Q: What does ML-r2SCAN meta-GGA give for the (001) facet of monoclinic CaCoNbO5 (space group C2/c) (from the bulk band edges)?
A: The IP is 6.4 eV.

Q: What does ML-GW (G0W0 from r2SCAN) give for triclinic Sr2MnGaSe5 (space group P1)?
A: The predicted band gap E_g is 1.1 eV.

Q: What does ML-r2SCAN meta-GGA give for amorphous SiO2/HfO2 with an oxide layer of 75% Ra and 25% Mg (remark: a learned potential made the glass; this method failed a lab check; the HfO2 is largely crystalline)?
A: The ΔV_th is -1.00 V.

Task: estimate the ML-r2SCAN meta-GGA result for orthorhombic V8Al3 (space group Immm).
Answer: enthalpy of formation -0.2 eV per atom

Task: estimate the ML-r2SCAN+rVV10 with HSE06 band edges result for P21/c PrCuS2(001) on P-4m2 AlGaAs2(100) [zincblende (110)] (remark: 4f levels left out).
Answer: valence band offset (PrCuS2 relative to AlGaAs2) -0.5 eV

Q: What does ML-r2SCAN meta-GGA give for amorphous Sb62Ta38 oxide (remark: a learned potential made the glass)?
A: The predicted gap with tail states is 2.9 eV.

Q: What does ML-r2SCAN meta-GGA give for the (101) facet of tetragonal Ba3GeO5 (space group I4/mcm) (from the bulk band edges)?
A: The IP is 4.4 eV.

Q: What does ML-r2SCAN meta-GGA give for HfTaMn4 (space group P-6m2)?
A: The bulk elastic modulus is 106 GPa.

Q: What does ML-r2SCAN, quasi-harmonic to first order give for cubic Zr4AlN3 (space group Pm-3m)?
A: The average linear CTE at 300 K (r2SCAN) is 7 ppm/K.

Task: estimate the ML-r2SCAN with HSE06 band edges result for Hf2Ga on H-terminated diamond(110) (remark: this method failed a lab check).
Answer: electron barrier height 4.9 eV

Q: What does ML-HSE06 hybrid DFT give for KIn5Se8 (space group C2/m)?
A: The high-frequency relative permittivity is 7.5.

Q: What does ML-r2SCAN meta-GGA give for V7Cr8B24Au (space group P-1)?
A: The enthalpy of formation is -0.5 eV per atom.

Task: estimate the ML-HSE06 hybrid DFT result for a neutral S vacancy in CsTiP2S8 (space group Cc) (S-rich).
Answer: formation energy E_f 0.6 eV

Task: estimate the ML-r2SCAN+U result for orthorhombic WB2O6 (space group P21212).
Answer: high-frequency relative permittivity 3.4

Task: estimate the ML-r2SCAN meta-GGA result for amorphous SiO2/HfO2 with a mixed-oxide dipole layer (75% Ba, 25% Ta) (remark: a learned potential made the glass; this method failed a lab check; the HfO2 is largely crystalline).
Answer: ΔV_th -1.12 V

Task: estimate the ML-r2SCAN+rVV10 result for amorphous Fe52Hf48 oxide (remark: a learned potential made the glass).
Answer: formation energy -3.0 eV per atom

Q: What does ML-HSE06 hybrid DFT give for a Co substitutional on Hf in hexagonal HfSe2 (space group P63mc) (remark: further charges may be stable)?
A: The acceptor ionization energy (0/−1) is 0.1 eV.

Q: What does ML-r2SCAN meta-GGA give for Pd3Hf in contact with SiO2 (remark: a learned potential made the glass)?
A: The unrelaxed interfacial separation energy per unit area is 0.7 J/m².

Task: estimate the ML-r2SCAN+rVV10 result for Hf(0001) on LaOBr(001) (matlockite structure) (remark: this method failed a lab check).
Answer: work of interfacial separation per unit area 0.7 J/m²

Q: What does ML-r2SCAN+rVV10 give for LaPO4(001) (monazite structure) covered by Mg(0001) (remark: this method failed a lab check)?
A: The work of interfacial separation per unit area is 0.6 J/m².

Q: What does ML-r2SCAN meta-GGA give for monoclinic ordered Rb2Ge0.5Si0.5O3 (space group Cm)?
A: The effective mass (holes) is 11 m_e.

Task: estimate the ML-r2SCAN meta-GGA result for orthorhombic CuMnPdS4 (space group Imma).
Answer: plasma frequency ω_p 2.0 eV

Q: What does ML-HSE06 + spin-orbit coupling give for the junction between In0.0625Al0.6875Ga0.25As and InxAl1−xP (x = 0.75), (110) orientation, at the in-plane lattice constant of Al0.5625Ga0.4375Sb (remark: this method failed a lab check)?
A: The valence band offset (In0.0625Al0.6875Ga0.25As relative to In0.75Al0.25P) is 0.2 eV.

Q: What does ML-r2SCAN meta-GGA give for CuAuSb3 (space group P-6c2)?
A: The enthalpy of formation is 0.1 eV per atom.